Machine-learning estimates, not calculations

| compound | method | remark | result |
|---|---|---|---|
| Al(100) [Fm3̄m] on a PdSi(011) [Pnma] substrate | estimated r2SCAN+rVV10 | - | separation work 2.1 J m⁻² |
| KH(100) [Fm3̄m] on a SrO(100) [Fm3̄m] substrate | estimated r2SCAN+rVV10 | - | separation work 0.3 J m⁻² |
| LaCu₂(0001) [P6/mmm] on a Rb₂HgO₂(101) [I4/mmm] substrate | estimated r2SCAN+rVV10 | this method failed a lab check: work of separation | separation work 2.1 J m⁻² |
| Ni₃Ge(100) [Pm3̄m] on a Mo₂C(101) [Pbcn] substrate | estimated r2SCAN+rVV10 | - | separation work 4.8 J m⁻² |
| Hf(0001) [P6₃/mmc] on a TiSi(001) [Pnma] substrate | estimated r2SCAN+rVV10 | - | separation work 3.5 J m⁻² |
| MgAu(111) [Pm3̄m] on a TiH₂(101) [I4/mmm] substrate | estimated r2SCAN+rVV10 | - | separation work 1.5 J m⁻² |
| CuZn(110) in contact with B-terminated ScB₂(112̄1) | estimated r2SCAN+rVV10 | this method has passed no lab check, and failed one on pairs that react | ideal work of separation (W_sep) 3.2 J m⁻² |
| Cmcm ZrGe2(010) on P63/mcm Hf5Al3N(10-10) | estimated r2SCAN+rVV10 | - | separation work 3.4 J m⁻² |